Rough figures, taken from calculations and perturbed at random.

Approximate r2SCAN+rVV10 with HSE06 band edges puts the conduction band discontinuity ΔE_c (positive if higher in WSe₂) for the 2D heterostructure WSe₂/WSi₂N₄ at about -0.44 eV.
The predicted E_b for neutral defects (positive = bound) for nitrogen incorporated on the selenium sublattice neighboring a selenium-site vacancy (N_Se–V_Se) in 2H-WSe₂, using approximate HSE06, is about 0.92 eV.
At the approximate r2SCAN level, the E_b for S_As• + V_Ga′′′ ⇌ (S_As-V_Ga)′′ (positive = bound) for S on As's site next to a vacancy of Ga in CuAu-I ordered InGaAs2 (P-4m2, an ordered alloy) (remark: v_Ga can rearrange into a lower defect) is 1.2 eV.
Applied to C-doped Ir at 900 K, approximate r2SCAN gives the ΔG_seg at grain boundaries as -1.5 eV.
In approximate r2SCAN+rVV10, the ideal work of separation associated with P63/mmc MoSe2(0001) on R-3m BaSiF6(11-20) is about 0.4 J/m².
With exchange and correlation described by approximate HSE06, the E_b for neutral defects (positive = bound) for a hydrogen interstitial defect neighboring a hydrogen interstitial defect (Hᵢ–Hᵢ) in rutile (TiO₂) (remark: sensitive to the host's soft mode) is about -0.11 eV.
Q: What is the approximate r2SCAN migration barrier in all three dimensions for F migration by the vacancy mechanism in MgO (Fm-3m, rock-salt, on O's site, paired with a vacancy of O, charge +3) (remark: The guest and the vacancy have formal charges of one sign, so they may repel, and be kept together only by the definition)? A: about 1.85 eV.
Modelling the 2D heterostructure GaSe/HfSSe (remark: this method failed a lab check: barrier for holes) with approximate r2SCAN+rVV10 with HSE06 band edges, one finds that the valence band discontinuity ΔE_v (positive if higher in HfSSe) is 0.0 eV.
Note that the approximate r2SCAN most negative segregation energy for In-doped Ni at 550 K is -1.13 eV.
